Machine-learning estimates, not calculations

| compound | space group | system | theory | remark | result |
|---|---|---|---|---|---|
| hafnon, HfSiO4 | - | Y on Hf's site next to a vacancy of Hf | estimated HSE06 | shallow levels aren't counted | ε(+1/0) measured down from the conduction band edge 6.48 eV |
| c-In2O3 | - | substitutional Mg on the In sublattice beside La replacing an In atom | surrogate HSE06 | - | binding energy (positive if they attract) (La_In(0) + Mg_In(0) → La_In–Mg_In(0)) 0.34 eV |
| bulk 2H-WSe2 | - | first-neighbour pair formed by the V_W defect and the Te-on-Se substitution | ML-estimated HSE06 | shallow levels aren't counted | +1/0 ionization level above the VBM 0 eV |
| cuprite Cu2O | - | interstitial F atom adjacent to a single As atom replacing O | surrogate HSE06 | - | pair binding energy at total charge 0 1.47 eV |
| hexagonal La2O3 | P-3m1 | N on O's site next to interstitial Mn | estimated HSE06 | shallow levels aren't counted | +7/+6 thermodynamic level (from VBM) 0.94 eV |
| MgO | Fm-3m | Cd atom occupying a Mg site next to O at a Mg site | surrogate HSE06 | - | reaction energy gain for Cd_Mg(0) + O_Mg(+1) → Cd_Mg–O_Mg(+1) 0.45 eV |
| tetragonal germanium(IV) oxide | - | antimony at the germanium position paired with an interstitial vanadium atom | ML-HSE06 | - | binding energy E$_{b}$ (neutral defects, > 0 is attractive) 0.41 eV |
| InP | F-43m | Ni migration by the interstitial mechanism, zinc-blende, charge +2 | ML-predicted r2SCAN | - | long-range migration barrier 0.99 eV |